Estimated by a model fitted to DFT

ML-estimated DFT-HSE06 run on monoclinic HfO₂ in P2₁/c, (Ag_{Hf} + Cuᵢ) complex (remark: shallow levels aren't counted) finished: transition level above valence band (-1/-2) = 3.34 eV
ML-DFT-r2SCAN run on O₂Zr in P2₁/c, oxygen-vacancy-assisted migration of oxygen-site iodine, monoclinic, 3+ charge state finished: migration barrier = 2.43 eV
ML-estimated DFT-HSE06 run on 4H-CSi, (Cl_{C} + S_{C}) complex (remark: shallow levels aren't counted) finished: transition level above valence band (+5/+4) = 1.02 eV
ML-DFT-HSE06 run on wurtzite AlN in P6₃mc, (Va_{Al} + Va_{Al}) complex finished: binding energy (positive if they attract) (v_Al(+1) + v_Al(+1) → v_Al–v_Al(+2)) = 0.52 eV